SrPO3F (P21/c) | ML-DFT (r2SCAN) | CBM effective mass: 0.51 m_0
AlGeS2 (Pm-3m) | ML-DFT (r2SCAN) | Drude plasma frequency: 5.48 eV